Machine-learning estimates, not calculations

crystal, functional, remark, W_sep [J/m^2]
Cmcm Pd3S(001) on P6/mmm NbB2(0001), ML-predicted r2SCAN+rVV10, -, 4.2
hexagonal MgB2(10-11)/TiSi2(021) [Cmcm], ML-predicted r2SCAN+rVV10, -, 2.32
I4/mmm TiAl3(112) on P-3m1 MgAl2C2(0001), ML-predicted r2SCAN+rVV10, this method failed a lab check: work of separation, 1.53
I41md TaAs(103) on Fm-3m VN(100), ML-predicted r2SCAN+rVV10, -, 1.36
SiO2(100) (rutile type)/La(001) interface, ML-predicted r2SCAN+rVV10, this method failed a lab check: a work of adhesion's change between two substrates, 0.81
tetragonal Mo2B(001)/cubic LaMg(100), ML-predicted r2SCAN+rVV10, -, 3.26
cubic Laves phase MgCu2(100)/orthorhombic Na3AgO2(001), ML-predicted r2SCAN+rVV10, this method failed a lab check: work of separation, 1.24
Cmc21 Bi2GeO5(100) on Fm-3m Li2Te(111), ML-predicted r2SCAN+rVV10, -, 0.74
hexagonal La10Si8O3(10-10)/tetragonal SnO2(101), ML-predicted r2SCAN+rVV10, this method failed a lab check: work of separation, 2.88
NaCl-type TbAs(100)/body-centered cubic Nb(110), ML-predicted r2SCAN+rVV10, -, 2.5
cuprite Cu2O(111)/orthorhombic Li2PdO2(011), ML-predicted r2SCAN+rVV10, -, 1.16
TiO2(101) (rutile type)/Pb(111) interface, ML-predicted r2SCAN+rVV10, this method failed a lab check: a work of adhesion's change between two substrates, 0.47
rhombohedral Sb2Te2Se(0001)/tetragonal Ba2PbO4(110), ML-predicted r2SCAN+rVV10, -, 0.34
cubic VN(100)/tetragonal TeO2(101), ML-predicted r2SCAN+rVV10, this method failed a lab check: work of separation, 0.8
orthorhombic Ir2Si(010)/monoclinic Cu2GeS3(010), ML-predicted r2SCAN+rVV10, this method failed a lab check: work of separation, 1.97
hexagonal Ti(0001)/cubic Mo3Ge(100), ML-predicted r2SCAN+rVV10, -, 5.12